Formula; Space group; Case; Theory; Remark; Result
rhombohedral MgMn4S8; R-3m; -; ML-DFT (r2SCAN); -; incompressibility 46.5 GPa
cubic BaMnAl11; F-43m; -; ML-DFT (r2SCAN); -; ΔEf -0.09 eV atom⁻¹
Zn7Ag5Sn; I41/acd; (001) surface; ML-DFT (r2SCAN); -; ΔE_H* (r2SCAN) 0.21 eV
amorphous SiO2-Al2O3-TiO2 (molar ratio 77.8:8.1:14.1); -; -; an ML model of a learned potential; -; mass density ρm 2.32 g cm⁻³
Sr3Mg4Sn5Hg3S20; P4/n; -; ML-r2SCAN+rVV10; -; me* 0.35 m_e
cubic SrLaCu4; Fm-3; (211) slab; ML-DFT (r2SCAN); -; γ_surf 0.84 J/m2
monoclinic Cu2SnGeTe3Cd; Cm; V_Cu; ML-hybrid DFT (HSE06); further charges may be stable; acceptor ionization energy (0/-) 0.03 eV
triclinic La5MgSc15Al16In3; P1; -; ML-DFT (r2SCAN); -; modulus of elasticity in shear 43.6 GPa
rhombohedral Al3Cu14Ag7S48; R3; -; ML-DFT (r2SCAN); -; incompressibility 67 GPa
rhombohedral Co4Sn3Sb6Se3; R-3; -; ML-DFT (r2SCAN); -; modulus of elasticity in shear 58 GPa
monoclinic Ba2YMg11Ag4Pt6; Pm; (100) slab; ML-DFT (r2SCAN); -; E_vac − EF 3.03 eV
Ba2ZnSb2; Ibam; Zn migration by the interstitial mechanism, charge: 2, path: the easiest; ML-r2SCAN+rVV10 on a learned potential's paths; -; migration energy 0.84 eV
triclinic NdMgBi13Sb11Te36Mo; P1; -; ML-r2SCAN+rVV10; -; effective mass of a hole (m*h) 2.18 m_e
CaAs; P-62m; Ge on As's site, in the growth that favours it most; ML-r2SCAN+rVV10 with HSE06 band edges; further charges may be stable; formation energy with the Fermi level at midgap 1.26 eV
tetragonal Nb4Co5As5; I-4; V_As; ML-r2SCAN with HSE06 band edges; further charges may be stable; (+/0) CTL above the VBM 1.02 eV
amorphous GeO2-Ta2O5-HfO2-TiO2 (molar ratio 50:16.3:18.6:15.1); -; -; ML-DFT (r2SCAN); a learned potential made the glass; static relative permittivity 12.1
cubic Ag3PaS4; P-43m; Pa_Ag; ML-DD-RSH-CAM; further charges may be stable; acceptor ionization energy (0/-) 2.34 eV
Au(111)/Ta2C(0001); -; -; ML-r2SCAN+rVV10; this method failed a lab check; work of interfacial separation per unit area 4.21 J/m2
orthorhombic GdLuSc2O6; Pnma; -; ML-r2SCAN, quasi-harmonic to first order; -; mean linear thermal expansion coefficient at 300 K from r2SCAN 8.1 10⁻⁶/K
Sc2NiAs; Pmmn; -; ML-DFT (r2SCAN); -; incompressibility 100 GPa
rhombohedral Sr6CdHf(LaO3)6; R-3; -; ML-DFT (r2SCAN); -; εs 20.9
cubic MgPdAs; F-43m; -; ML-DFT (r2SCAN); -; Drude plasma energy ħΩ_p 6.07 eV
orthorhombic BaMgIn4Te8; Cmc2_1; -; ML-TASK; -; estimated band gap 1.78 eV
In0.1875Al0.8125P/GaAs0.125P0.875 on GaAs(110); -; -; ML-HSE06+SOC; this method failed a lab check; Ec(second layer) - Ec(first layer) 0.17 eV